Estimated by a model fitted to DFT

film of Os(0001) on rock salt-type LiCl(110) by ML-r²SCAN+rVV10 (remark: this method failed a lab check: a work of adhesion's change between two substrates) => interfacial work of separation 0.7 J m⁻²
Pmmn Cu3Ge(001) on P-6m2 MoC(11-20) by ML-r²SCAN+rVV10 => interfacial work of separation 3.2 J m⁻²
P63/mmc C(0001) on P-62m NaO(10-10) by ML-r²SCAN+rVV10 (remark: this method failed a lab check: work of separation) => interfacial work of separation 0.4 J m⁻²
P6/mmm ScB2(11-20) on F-43m BeS(100) by ML-r²SCAN+rVV10 (remark: this method failed a lab check: work of separation) => interfacial work of separation 1.7 J m⁻²
SrZn2As2(10-11) (P-3m1) covered by Ru2Si(001) (Pnma) by ML-r²SCAN+rVV10 (remark: this method failed a lab check: work of separation) => interfacial work of separation 1.7 J m⁻²
AgInS2(110) (I-42d) covered by LiRhO2(10-14) (R-3m) by ML-r²SCAN+rVV10 => interfacial work of separation 1.2 J m⁻²
film of Au(001) on anti-CdI2-type Nb2C(01−11) by ML-r²SCAN+rVV10 (remark: this method has passed no lab check, and failed one on pairs that react) => interfacial work of separation 3.3 J m⁻²
film of CuAu(101) on β-NaFeO2-type LiGaO2(010) by ML-r²SCAN+rVV10 (remark: this method failed a lab check: a work of adhesion's change between two substrates) => interfacial work of separation 1.1 J m⁻²
Y3TaO7(100) (C2221) covered by Gd3NbO7(100) (Cmcm) by ML-r²SCAN+rVV10 => interfacial work of separation 2.2 J m⁻²
Co2FeSi(100) (Fm-3m) covered by ThTe(110) (Pm-3m) by ML-r²SCAN+rVV10 => interfacial work of separation 2.9 J m⁻²
CaCl2(100) (Pnnm) covered by TiC(100) (Fm-3m) by ML-r²SCAN+rVV10 (remark: this method failed a lab check: work of separation) => interfacial work of separation 0.2 J m⁻²
YN(100) (Fm-3m) covered by HoTe(100) (Fm-3m) by ML-r²SCAN+rVV10 (remark: this method failed a lab check: work of separation) => interfacial work of separation 0.8 J m⁻²
Pnma CaZrO3(010) on Cmcm AgCuS(010) by ML-r²SCAN+rVV10 => interfacial work of separation 0.5 J m⁻²
ScAl3(110) (Pm-3m) covered by La(111) (Fm-3m) by ML-r²SCAN+rVV10 => interfacial work of separation 2.3 J m⁻²
ZnGeP2(110) (I-42d) covered by Al(100) (Fm-3m) by ML-r²SCAN+rVV10 (remark: this method failed a lab check: work of separation) => interfacial work of separation 1.3 J m⁻²
Zr2InN(0001) (P63/mmc) covered by Ta2B(101) (I4/mcm) by ML-r²SCAN+rVV10 => interfacial work of separation 4.3 J m⁻²